Estimated by a model fitted to DFT

estimated r2SCAN+rVV10 predicts that R-3m NiBr2(0001) on Pnnm FeP2(010) has a work of interfacial separation of 0.3 J m⁻².
estimated r2SCAN+rVV10 gives KHoS$_2$(10$\bar{1}$1) on NaCl(100) a work of interfacial separation of 0.3 J m⁻².
estimated r2SCAN+rVV10 predicts that LiI(100) on YF$_3$(010) has a work of interfacial separation of 0.4 J m⁻².
estimated r2SCAN+rVV10 predicts that Pt(111) on tetragonal GeO$_2$(110) (remark: this method failed a lab check: work of separation) has a work of interfacial separation of 1 J m⁻².
estimated r2SCAN+rVV10 predicts that K(111) on GaP(111)B (remark: this method failed a lab check: work of separation) has a work of interfacial separation of 1.5 J m⁻².
estimated r2SCAN+rVV10 gives Nb$_3$Te(110) on MgTe(11$\bar{2}$0) (remark: this method failed a lab check: work of separation) a work of interfacial separation of 1.8 J m⁻².
estimated r2SCAN+rVV10 predicts that Cs(110) on BeO(11$\bar{2}$0) (remark: this method failed a lab check: work of separation) has a work of interfacial separation of 0.4 J m⁻².
estimated r2SCAN+rVV10 predicts that TaSb$_2$(20$\bar{1}$) on KAuO$_2$(011) (remark: this method failed a lab check: work of separation) has a work of interfacial separation of 0.6 J m⁻².
estimated r2SCAN+rVV10 gives BaCu$_2$O$_2$(001) on orthorhombic CsPbBr$_3$(010) a work of interfacial separation of 0.9 J m⁻².
estimated r2SCAN+rVV10 gives Imm2 Cu2SnTe3(121) on Pm-3m YPd3(111) a work of interfacial separation of 2 J m⁻².
estimated r2SCAN+rVV10 gives Mg(10$\bar{1}$0) on TmTl(111) a work of interfacial separation of 1.6 J m⁻².
estimated r2SCAN+rVV10 gives LuPd(100) on NiSi$_2$(111) a work of interfacial separation of 3.4 J m⁻².